Machine-learning estimates, not calculations

compound & theory & work of separation (WoS) [J/m2] \\
\hline
Pm-3m NdHg(110) on P4/mmm MnIr(110) & ML-predicted r2SCAN+rVV10 & 2.93 \\